Estimates from a network trained on simulations for materials that may not exist.

Calculations on bcc Mo(110) deposited on monoclinic NbTe₂(20-1) with ML-r2SCAN+rVV10 yield a shortest nearest-neighbour distance across the interface of 2.66 angstrom. With ML-r2SCAN+rVV10, we obtain for fcc Cu(110) deposited on pyroxene-type BiGaO₃(010) a shortest nearest-neighbour distance across the interface of 2.01 angstrom. Calculations on orthorhombic Ba₅Sb₄(100) deposited on cubic ErAuSn(100) with ML-r2SCAN+rVV10 yield a shortest nearest-neighbour distance across the interface of 2.81 angstrom. Calculations on rhombohedral MgPSe₃(0001) deposited on orthorhombic Nb₂B₃(010) with ML-r2SCAN+rVV10 yield a shortest nearest-neighbour distance across the interface of 2.49 angstrom. Calculations on P63/mmc Ti2AlN(0001) on Cmcm Fe3Al2Si4(010) with ML-r2SCAN+rVV10 yield a shortest nearest-neighbour distance across the interface of 2.46 angstrom. Calculations on orthorhombic PdSi(011) deposited on cubic ZnS(100), lattice match 2 with ML-r2SCAN+rVV10 yield a shortest nearest-neighbour distance across the interface of 2.23 angstrom. With ML-r2SCAN+rVV10, we obtain for bcc Mo(100) deposited on monoclinic LaNbO₄(010) a shortest nearest-neighbour distance across the interface of 2.06 angstrom. Calculations on body-centered tetragonal In(110) deposited on tetragonal MgSiAs₂(001) with ML-r2SCAN+rVV10 yield a shortest nearest-neighbour distance across the interface of 2.66 angstrom. With ML-r2SCAN+rVV10, we obtain for wurtz-stannite Cu₂ZnSiS₄(010) deposited on trigonal SiO₂(10-10) a shortest nearest-neighbour distance across the interface of 1.86 angstrom. Calculations on fcc Ag(110) deposited on hexagonal MoTe₂(0001) with ML-r2SCAN+rVV10 yield a shortest nearest-neighbour distance across the interface of 2.82 angstrom. Calculations on hexagonal MoC(10-11) deposited on orthorhombic CuSbS₂(001) with ML-r2SCAN+rVV10 yield a shortest nearest-neighbour distance across the interface of 2.11 angstrom. With ML-r2SCAN+rVV10, we obtain for Cmcm YSi(010) on I-42d CuGaSe2(110) a shortest nearest-neighbour distance across the interface of 2.43 angstrom. Calculations on cubic ZrN(100) deposited on tetragonal AgTcO₄(001) with ML-r2SCAN+rVV10 yield a shortest nearest-neighbour distance across the interface of 2.00 angstrom. Calculations on I41/amd Sn(100) on Fd-3m C(110) with ML-r2SCAN+rVV10 yield a shortest nearest-neighbour distance across the interface of 2.24 angstrom. Calculations on cubic Fe(110) deposited on D022 NbGa₃(101) with ML-r2SCAN+rVV10 yield a shortest nearest-neighbour distance across the interface of 2.41 angstrom. With ML-r2SCAN+rVV10, we obtain for orthorhombic BaAg₂(011) deposited on orthorhombic SiSe₂(010) a shortest nearest-neighbour distance across the interface of 2.97 angstrom. Calculations on Fm-3m Pt(110) on P63/mmc ScAl3C3(0001) with ML-r2SCAN+rVV10 yield a shortest nearest-neighbour distance across the interface of 2.17 angstrom. Calculations on fergusonite PrNbO₄(010) deposited on pyrochlore Ca₂Nb₂O₇(110) with ML-r2SCAN+rVV10 yield a shortest nearest-neighbour distance across the interface of 2.05 angstrom. With ML-r2SCAN+rVV10, we obtain for BeBr₂(10-10) [P3₁21] deposited on SiO₂(101) [I-42d] a shortest nearest-neighbour distance across the interface of 1.53 angstrom. With ML-r2SCAN+rVV10, we obtain for orthorhombic TiGe₂(010) deposited on rock-salt GeAs(100) a shortest nearest-neighbour distance across the interface of 2.52 angstrom. With ML-r2SCAN+rVV10, we obtain for trigonal Si₃N₄(10-10) deposited on fcc Ac(100) a shortest nearest-neighbour distance across the interface of 2.49 angstrom. Calculations on cubic Ba₂MgWO₆(110) deposited on rock-salt PaN(100) with ML-r2SCAN+rVV10 yield a shortest nearest-neighbour distance across the interface of 2.22 angstrom. With ML-r2SCAN+rVV10, we obtain for fcc Ag(100) deposited on fergusonite NdNbO₄(010) a shortest nearest-neighbour distance across the interface of 2.41 angstrom. Calculations on I4/mmm MoSi2(110) on P21/c La2SiO5(100) with ML-r2SCAN+rVV10 yield a shortest nearest-neighbour distance across the interface of 1.93 angstrom. Calculations on P63/mmc Ho(10-10) on Fm-3m SrF2(111) with ML-r2SCAN+rVV10 yield a shortest nearest-neighbour distance across the interface of 2.22 angstrom. Calculations on hexagonal Hf₃Al₃C₅(0001) deposited on hexagonal WS₂(0001) with ML-r2SCAN+rVV10 yield a shortest nearest-neighbour distance across the interface of 2.42 angstrom. With ML-r2SCAN+rVV10, we obtain for cubic BeS(110) deposited on tetragonal HfO₂(100) a shortest nearest-neighbour distance across the interface of 1.55 angstrom. Calculations on hexagonal Ti₂AlC(0001) deposited on fcc Cu(100), lattice match 3 with ML-r2SCAN+rVV10 yield a shortest nearest-neighbour distance across the interface of 2.48 angstrom. With ML-r2SCAN+rVV10, we obtain for Fm-3m Cu(100) on Immm Rb2PdS2(001) a shortest nearest-neighbour distance across the interface of 3.34 angstrom. Calculations on rhombohedral NiTiO₃(0001) deposited on hexagonal YCuO₂(11-20) with ML-r2SCAN+rVV10 yield a shortest nearest-neighbour distance across the interface of 1.97 angstrom. With ML-r2SCAN+rVV10, we obtain for cubic SrF₂(110) deposited on monoclinic MgMoO₄(110) a shortest nearest-neighbour distance across the interface of 2.01 angstrom. Calculations on cubic CsF(110) deposited on hexagonal LiO(0001) with ML-r2SCAN+rVV10 yield a shortest nearest-neighbour distance across the interface of 1.82 angstrom.